These calculated values have been blurred a little, so none is exact.

The short answer is that the approximate HSE band alignment shift δ(E_Ge − E_Si) for O in an interfacial interstitial site of the Ge-on-Si(111) heterostructure (1.95×10¹⁴ per cm²) is about -0.02 eV.
With approximate HSE, the shift of the VBO and CBO (In0.5Al0.5As − InP) for substitutional Ga on the Al or In site at the In0.5Al0.5As/InP(001) heterointerface (1.43×10¹⁴ per cm²) is about -0.01 eV.
With exchange and correlation described by approximate r²SCAN, the shift of the VBO and CBO (In0.25Ga0.75As − GaAs) for substitutional Al on the Ga or In site at the In0.25Ga0.75As/GaAs(001) heterointerface (0.78×10¹⁴ per cm²) is 0.00 eV.
Note on a substitutional Pb impurity (Ge or Si site) at the Si0.75Ge0.25-on-Si(110) interface (1.19×10¹⁴ per cm²) (remark: the alloy is an ordered stand-in): band offset shift (Si0.75Ge0.25 − Si) with approximate HSE is about -0.01 eV.
The approximate r²SCAN result for the shift of the VBO and CBO (Al0.5Ga0.5As − GaAs) of substitutional Sc on the Al or Ga site at the Al0.5Ga0.5As/GaAs(001) heterointerface (0.78×10¹⁴ per cm²) is 0.01 eV.
Evaluating the band alignment shift δ(E_Ge − E_Si) for O in an interfacial interstitial site of the Ge-on-Si(001) heterostructure (0.84×10¹⁴ per cm²) (remark: a nearly equal site gives another shift) with approximate r²SCAN gives 0.0 eV.
For substitutional Sb on the As or P site at the In0.5Ga0.5P/GaAs(001) heterointerface (1.56×10¹⁴ per cm²), we find the approximate HSE shift of the VBO and CBO (In0.5Ga0.5P − GaAs) to be 0.0 eV.
Our approximate r²SCAN estimate of the shift of the VBO and CBO (In0.5Ga0.5P − GaAs) for substitutional Sb on the As or P site at the In0.5Ga0.5P/GaAs(001) heterointerface (0.78×10¹⁴ per cm²) is about 0.00 eV.
Note that the approximate r²SCAN shift of the VBO and CBO (In0.25Ga0.75As − GaAs) for substitutional Sc on the Ga or In site at the In0.25Ga0.75As/GaAs(001) heterointerface (1.56×10¹⁴ per cm²) is 0.01 eV.
